Estimates, from a fitted model

# ML-estimated volume per atom [Å³]; ML-estimated Young's modulus [GPa]; ML-estimated Debye temperature Θ_D [kelvin]; ML-estimated formation energy [eV/atom]; ML-estimated room-temperature thermal conductivity [W/(m K)]
CsK2GdV2O8 17.51 59 300 -2.73 1.7
ZrK2NdNb3O12 14.53 134 419 -3.09 1.1
V4.85Al0.15O6 9.80 211 606 -2.45 6.7
Fe2MnSnF12 13.76 53 326 -2.65 2.2
BrNdO4 15.24 74 309 -1.55 1.6
CaRuAsHO5 [P2_12_12_1, no. 19] 11.58 106 400 -1.80 2.5
H6Cd2C6BrN9 13.93 16.5 208 0.12 1.4
Ta2C2O9 13.17 94 352 -2.30 4.9
KMn3H6Cr2O14 10.82 58 391 -1.60 2.3
COBr6 29.8 9.9 113 -0.14 0.9
Ca2CeRuO6 12.92 158 445 -2.82 2.8
Zr2As2Se9 25.5 37.6 189 -0.76 1.3
As0.15CdH5P0.85C4N2O4 11.13 23.4 267 -0.65 1.6
Br0.08F0.92 14.44 13.1 179 -0.65 1.5
TiSn2Se2ClO7H 16.08 59 283 -1.62 1.7
Sr2FeRuO6 12.15 177 433 -2.26 3.9
BaWF6 15.02 57 256 -3.25 1.7
CsIn3H6S2O14 11.89 60 323 -1.58 1.9
AlH5Ge5Cl3N 19.02 21.8 205 -0.48 1.8
CuSeBr 24.3 29.7 168 -0.34 1.3
Ba3Rh2FeO9 13.55 129 337 -2.06 1.8
Pd31Sn20 17.43 111 235 -0.63 16
BaYbAl2Pd2N5O2 13.43 145 379 -1.23 4.4
ZrCl0.95Br0.05O0.43 19.78 80 287 -2.27 2.2
La2Fe2O5 13.16 142 374 -2.76 2.7
Rb3Zr7BF20 15.57 64 306 -3.47 1.5
K0.9Rb0.1ReO4 [I41/amd] 17.45 26.9 204 -1.91 1.9
Rb2Te3H10C2O20 11.89 34.6 274 -1.26 1.0
La3MnW3O2 19.25 128 239 -1.08 4.6
Cl2HgO6 15.77 21.1 170 -0.18 1.2
GdH7CNCl2O8 11.60 28.2 280 -1.19 1.4
RbHgAg3C6N6 20.5 17.3 145 0.30 0.9